{"formula": "La2NF", "sg": "I4_1/amd, tetragonal", "xc": "ML-r²SCAN", "incompressibility [GPa]": 101}